Properties predicted by machine learning for possibly hypothetical materials (not first-principles results)

ML-r²SCAN run on Ga6Sc5 in Pnna, No. 52 (remark: probably metallic, and in good metals electrons carry most of the heat) finished: minimum lattice thermal conductivity = 0.89 W m⁻¹ K⁻¹
ML-r²SCAN run on BiNi2Mg in P21/m, No. 11 (remark: probably metallic, and in good metals electrons carry most of the heat) finished: minimum lattice thermal conductivity = 0.641 W m⁻¹ K⁻¹
ML-r²SCAN run on Sn2Ga2In2AlSr3 in R3m, No. 160 (remark: probably metallic, and in good metals electrons carry most of the heat) finished: minimum lattice thermal conductivity = 0.486 W m⁻¹ K⁻¹
ML-r²SCAN run on GaPtRuTi in I-4m2, No. 119 (remark: probably metallic, and in good metals electrons carry most of the heat) finished: minimum lattice thermal conductivity = 1.05 W m⁻¹ K⁻¹